Estimates for ideal, clean interfaces

* Pnma PdSi(011) on Cmcm ZrSi2(010): ML-r²SCAN+rVV10 separation work 3.02 J m-2
* rhombohedral RbLaO2(10-14) on a TiO2(112) (I41/amd) substrate: ML-r²SCAN+rVV10 separation work 0.68 J m-2